However they are worded, all statements below give machine-learned estimates of the named method's results, not calculations or measurements. Some random noise has been added.

According to ML-predicted r2SCAN+rVV10, the relaxed interfacial work of separation for an overlayer of Co(0001) on Sr-ended SrHfO3(101) with 9.0 atoms/nm² of carbon at the buried interface (remark: this method failed a lab check: a work of adhesion's change between two substrates) equals 1.65 J/m².
What does ML-predicted r²SCAN give for the impurity-modified work of separation of Ni2Si(210) covered first with an amount of chromium equivalent to 1/3 ML and then with Fe(110) (remark: not checked against measurements)? 3.8 J/m².
[ML-predicted r2SCAN+rVV10] The relaxed separation energy per unit area for TaSi2(0001) coated with Al(001), with 4.1e14 sulfur atoms per square centimetre at the boundary (remark: this method has passed no lab check, and failed one on pairs that react) is about 1.74 J/m².
The ML-predicted r²SCAN functional places the work of separation after relaxation for an interface holding 1.2e15 titanium atoms per square centimetre between W(110) and TiN(001) (remark: not checked against measurements) at 3.0 J/m².
In this work, the work of separation for Sn(100) deposited over boron at a coverage of 0.92 ML on LiNbO3(11-20) (remark: not checked against measurements) at the ML-predicted r²SCAN level is 0.6 J/m².
